Machine-learning estimates, not calculations

Crystal & Symmetry & System & Functional & Result \\
\hline
4H-SiC & - & Sr_Si + V_Si complex with charge +2 & estimated r2SCAN & energy barrier for diffusion (excluding formation) 5.02 eV \\
MgO & Fm-3m & interstitial silver diffusion, rock-salt, charge 0 & ML-r2SCAN & migration energy 0.37 eV \\
rutile TiO2 & - & Mn_i, q = +3 & ML-predicted HSE06 & rate-limiting migration barrier 1.04 eV \\
AlAs & F-43m & mobile interstitial N in the -3 charge state, zinc-blende & ML-estimated r2SCAN & hopping barrier for long-range diffusion 1.6 eV \\